Estimated by a model fitted to DFT

Pmmn CuTe(001) deposited on P-3m1 Er2O2Se(0001); ML-r2SCAN+rVV10 (remark: this method failed a lab check: work of separation); interfacial work of separation: 0.3 J m-2
P6/mmm BaAg5(10-10) deposited on Pm-3m HfRu(100); ML-r2SCAN+rVV10; interfacial work of separation: 2.87 J m-2
P-62m Pt2Ge(10-11) on P63/mmc Ru(10-10); ML-r2SCAN+rVV10; interfacial work of separation: 3.82 J m-2
P-3m1 MgAl2C2(10-11) on P-3m1 BaMg2P2(10-11); ML-r2SCAN+rVV10; interfacial work of separation: 0.86 J m-2